# Machine-learning estimates for materials that may not exist

When CdGa2Se3S in P1, no. 1 is calculated with ML-DFT-r2SCAN (remark: without LO-TO splitting), the maximum zone-center phonon frequency (no LO-TO splitting) is 325 cm⁻¹.
When ZnAlGaSeS3 in P1, no. 1 is calculated with ML-DFT-r2SCAN (remark: without LO-TO splitting), the maximum zone-center phonon frequency (no LO-TO splitting) is 429 cm⁻¹.
We ran ML-DFT-r2SCAN on Cs2PdH4 in P4_2/mnm, no. 136 (remark: without LO-TO splitting) and found that its maximum zone-center phonon frequency (no LO-TO splitting) is 1892 cm⁻¹.
When SrHf(PO4)2 in C2/m, no. 12 is calculated with ML-DFT-r2SCAN (remark: without LO-TO splitting), the maximum zone-center phonon frequency (no LO-TO splitting) is 1198 cm⁻¹.
When Sr2AlGeP in P2_1/m, no. 11 is calculated with ML-r2SCAN+rVV10 (remark: without LO-TO splitting), the maximum zone-center phonon frequency (no LO-TO splitting) is 448 cm⁻¹.
When Ca3Nb2N3F5 in Pm-3m, no. 221 is calculated with ML-DFT-r2SCAN (remark: without LO-TO splitting), the maximum zone-center phonon frequency (no LO-TO splitting) is 718 cm⁻¹.
When IrSnP in R-3m, no. 166 is calculated with ML-DFT-r2SCAN (remark: without LO-TO splitting), the maximum zone-center phonon frequency (no LO-TO splitting) is 387 cm⁻¹.
We ran ML-DFT-r2SCAN on Ni4AsSi3 in P2_1/m, no. 11 (remark: without LO-TO splitting) and found that its maximum zone-center phonon frequency (no LO-TO splitting) is 405 cm⁻¹.
We ran ML-r2SCAN+rVV10 on CdCl2 in I-42d (remark: without LO-TO splitting) and found that its maximum zone-center phonon frequency (no LO-TO splitting) is 267 cm⁻¹.
We ran ML-DFT-r2SCAN on NdLu2P6N9O6 in P2_1/c, no. 14 (remark: without LO-TO splitting) and found that its maximum zone-center phonon frequency (no LO-TO splitting) is 1268 cm⁻¹.
When La2FeP in P2_1/m, no. 11 is calculated with ML-DFT-r2SCAN (remark: without LO-TO splitting), the maximum zone-center phonon frequency (no LO-TO splitting) is 275 cm⁻¹.
We ran ML-DFT-r2SCAN on Ti2PbC in P6_3/mmc, no. 194 (remark: without LO-TO splitting) and found that its maximum zone-center phonon frequency (no LO-TO splitting) is 617 cm⁻¹.
When BaO3 in Aea2 is calculated with ML-r2SCANh (remark: without LO-TO splitting), the maximum zone-center phonon frequency (no LO-TO splitting) is 943 cm⁻¹.
We ran ML-r2SCAN+rVV10 on Sr3La3Ag3Te6SeS2 in Pc, no. 7 (remark: without LO-TO splitting) and found that its maximum zone-center phonon frequency (no LO-TO splitting) is 243 cm⁻¹.
We ran ML-DFT-r2SCAN on SrAgYTe3 in P21/m (remark: without LO-TO splitting) and found that its maximum zone-center phonon frequency (no LO-TO splitting) is 167 cm⁻¹.
When Ba3CaPtO6 in R-3c, no. 167 is calculated with ML-DFT-r2SCAN (remark: without LO-TO splitting), the maximum zone-center phonon frequency (no LO-TO splitting) is 562 cm⁻¹.
When BaDy2O4 in I4_1/amd, no. 141 is calculated with ML-DFT-HSE06 (remark: without LO-TO splitting), the maximum zone-center phonon frequency (no LO-TO splitting) is 594 cm⁻¹.
When Sc5Co2Bi10TeN3 in P-3m1, no. 164 is calculated with ML-r2SCAN+rVV10 (remark: without LO-TO splitting), the maximum zone-center phonon frequency (no LO-TO splitting) is 633 cm⁻¹.
When ScOsSi in P-62m, no. 189 is calculated with ML-DFT-r2SCAN (remark: without LO-TO splitting), the maximum zone-center phonon frequency (no LO-TO splitting) is 449 cm⁻¹.
We ran ML-r2SCANh on CaTa2Ti2Sn3O16 in P-1, no. 2 (remark: without LO-TO splitting) and found that its maximum zone-center phonon frequency (no LO-TO splitting) is 855 cm⁻¹.
We ran ML-DFT-r2SCAN on Ba2ZnWO6 (barium zinc tungstate) in I4/m, no. 87 (remark: without LO-TO splitting) and found that its maximum zone-center phonon frequency (no LO-TO splitting) is 817 cm⁻¹.
When CaTm3Cu4 in Cmcm, no. 63 is calculated with ML-DFT-r2SCAN (remark: without LO-TO splitting), the maximum zone-center phonon frequency (no LO-TO splitting) is 188 cm⁻¹.
When NaCa3La3Cu2S9 in P2_1/m, no. 11 is calculated with ML-DFT-r2SCAN (remark: without LO-TO splitting), the maximum zone-center phonon frequency (no LO-TO splitting) is 320 cm⁻¹.
When Cu2MgGeSe2S2 in Pmn2_1, no. 31 is calculated with ML-DFT-r2SCAN (remark: without LO-TO splitting), the maximum zone-center phonon frequency (no LO-TO splitting) is 368 cm⁻¹.
We ran ML-r2SCAN+rVV10 on C5H12CdCl3N in Cc, no. 9 (remark: without LO-TO splitting) and found that its maximum zone-center phonon frequency (no LO-TO splitting) is 3283 cm⁻¹.
We ran ML-DFT-r2SCAN on Sr3Ge2B6O16 in P-1 (remark: without LO-TO splitting) and found that its maximum zone-center phonon frequency (no LO-TO splitting) is 1380 cm⁻¹.
When Hf44TiB90 in Cmmm, no. 65 is calculated with ML-DFT-r2SCAN (remark: without LO-TO splitting), the maximum zone-center phonon frequency (no LO-TO splitting) is 887 cm⁻¹.
When V2SiTe4 in P21/c is calculated with ML-r2SCAN+rVV10 (remark: without LO-TO splitting), the maximum zone-center phonon frequency (no LO-TO splitting) is 396 cm⁻¹.
We ran ML-DFT-r2SCAN on LiCuHgAlS4 in I-4 (remark: without LO-TO splitting) and found that its maximum zone-center phonon frequency (no LO-TO splitting) is 434 cm⁻¹.
We ran ML-DFT-r2SCAN on ordered Rb1.5K0.5O in C2/m, no. 12 (remark: without LO-TO splitting) and found that its maximum zone-center phonon frequency (no LO-TO splitting) is 315 cm⁻¹.
When MnS (manganese monosulfide) in P2_1, no. 4 is calculated with ML-DFT-r2SCAN (remark: without LO-TO splitting), the maximum zone-center phonon frequency (no LO-TO splitting) is 317 cm⁻¹.
When Sc4Si2N in I4/mmm, no. 139 is calculated with ML-DFT-r2SCAN (remark: without LO-TO splitting), the maximum zone-center phonon frequency (no LO-TO splitting) is 554 cm⁻¹.